{"compound": "Hf17Ag6Cu2", "space_group": "I4/mmm", "method": "ML-PBEsol", "modulus of elasticity in tension [GPa]": 147}